| formula | theory | ΔG$_{seg}$ at grain boundaries [eV] |
|---|---|---|
| Hg solute in Ru at 750 K | ML-r²SCAN | -0.88 |
| Ti solute in Pd at 650 K | ML-r²SCAN | -0.02 |
| Be solute in Al at 650 K | ML-r²SCAN | -0.37 |
| Tl impurity in HCP Co at T = 500 K | ML-r²SCAN | -0.83 |
| Na solute in Al at 500 K | ML-r²SCAN | -0.82 |
| Zr solute in Ta at 900 K | ML-r²SCAN | -0.51 |
| Si solute in Co at 500 K | ML-r²SCAN | -0.29 |
| Cl in Al at 700 K | ML-r²SCAN | -1.40 |